Machine-learning estimates for known or invented materials:

compound & symmetry & method & phonon-limited resistivity at 300 K [μΩ cm] \\
\hline
Ta$_2$Hf$_3$Ge & P6$_3$/mmc, No. 194 & ML-r²SCAN & 78 \\
TiRhPdCu & Pmmm, No. 47 & ML-r²SCAN & 14.7 \\
AuSn$_5$As$_4$ & I4/mmm, No. 139 & ML-PBEsol+SOC & 17.5 \\
Ba$_4$Al$_3$Ge & Pmm2, No. 25 & ML-r²SCAN & 137 \\
SrO$_5$ & P6/mmm, No. 191 & ML-r²SCAN & 63 \\
YSc$_3$Cu$_3$Sn & Pm$\bar{3}$m, No. 221 & ML-r²SCAN & 41.3 \\
ONiIn2 & Cmcm & ML-r²SCAN & 26.8 \\
Sc4Zn3In & R-3m & ML-r²SCAN & 35.2 \\
Zr$_9$Zn$_3$SiP$_3$Pd$_2$ & P$\bar{6}$2m, No. 189 & ML-r²SCAN & 110 \\
Sc$_4$SbS$_3$ & I4/mmm, No. 139 & ML-PBEsol+SOC & 32.4 \\
Si18Ni10Ge12C5 & P-6m2 & ML-GGA-PBEsol & 23.3 \\
Er4Cu7Ni4Bi12Rh7 & Im-3m & ML-r²SCAN & 64 \\
LiBa$_2$Cu & P6$_3$/mmc, No. 194 & ML-GGA-PBEsol & 60 \\
ScGe & Pnma, No. 62 & ML-r²SCAN & 25.1 \\
Hf$_2$Zr$_9$Sc$_{12}$N$_{19}$ & P222$_1$, No. 17 & ML-r²SCAN & 35.6 \\
Li$_2$BIr$_9$ & Amm2, No. 38 & ML-r²SCAN & 28.5 \\
TiGaNi$_2$O & P4mm, No. 99 & ML-r²SCAN & 32.9 \\
PtBe & Pm-3m & ML-GGA-PBEsol & 5.3 \\
ZrBe12 & I4/mmm & ML-GGA-PBEsol & 10.0 \\
La$_3$GdBiO$_5$ & P$\bar{3}$m1, No. 164 & ML-r²SCAN & 43.0 \\
TiC & Fm$\bar{3}$m, No. 225 & ML-r²SCAN & 12.1 \\
Mg$_{28}$TiNb$_3$Sn$_7$Pt$_7$ & P4mm, No. 99 & ML-GGA-PBEsol & 44.6 \\
RuAl$_3$ & I4/mmm, No. 139 & ML-r²SCAN & 23.5 \\
EuBa & P4/mmm, No. 123 & ML-GGA-PBEsol & 45.7 \\